Estimates from a network trained on simulations for materials that may not exist (not simulated directly).

Compound & Space group & Functional & Im ε$_{inter}$ at ħω = 2 eV \\
\hline
orthorhombic NbNSe & Pmmn & ML-r²SCAN & 9.6 \\
Zn6Cr5 & C2/m & ML-r²SCAN & 25.9 \\
tetragonal ordered La$_{2}$Mg$_{3}$Sn$_{4}$Sb$_{0.6}$As$_{0.4}$ & P4/n & ML-r²SCAN & 20.9 \\
rhombohedral CoDyC$_{2}$ & R$\bar{3}$ & ML-r²SCAN & 14.6 \\
Pd2CoMg & R-3m & ML-r²SCAN & 16.7 \\
ScNb2Ga & P4/mmm & ML-r²SCAN & 24.7 \\
Na3In2 & P4132 & ML-r²SCAN & 21.8 \\
YAg2Mg10 & Fmmm & ML-r²SCAN & 18.7 \\
CeMg2Si2 & P4/mmm & ML-r²SCAN & 19.8 \\
rhombohedral Zn$_{3}$Au$_{2}$Ge & R$\bar{3}$m & ML-r²SCAN & 22.3 \\
monoclinic Zn$_{4}$Ir$_{2}$Sr$_{3}$ & C2/m & ML-r²SCAN & 15.1 \\
MnAuAl & P63/mmc & ML-r²SCAN & 21.3 \\
orthorhombic Cu$_{4}$AcCa & Immm & ML-r²SCAN & 9.0 \\
monoclinic BiAg$_{2}$BaTe$_{4}$ & C2/m & ML-r2SCAN+rVV10 & 7.9 \\
tetragonal Ni$_{5}$As$_{4}$ & I4/m & ML-r²SCAN & 19.1 \\
tetragonal TlInCoMn$_{2}$ & P4/mmm & ML-r²SCAN & 21.1 \\